# Properties predicted by machine learning for known or invented materials (not first-principles results)

CaGa(HPO4)(PO4)·2H2O (P21), (001) surface / ML-r2SCAN+rVV10 / ionization energy: 7.58 eV
WV₂O₈ (Cm), nitrogen-for-oxygen substitution (N_O) / ML-r2SCAN with HSE06 band edges (remark: further charges may be stable) / ε(0/1-) − E_v: 1.77 eV
YNiSb(110)/Sr₂PdO₃(001) interface / ML-r2SCAN+rVV10 with HSE06 band edges / VBM of YNiSb relative to Sr₂PdO₃: 1.58 eV
a-S₆₄As₃₀Mg₆ / an ML model of a learned potential / mass density (ρ): 2.79 g/cm^3